ML-DFT (r2SCAN) predicts that Co3Os on top of a-Al2O3 (remark: a learned potential made the glass) has a work of adhesion Wad for rigid separation of 1.72 J/m².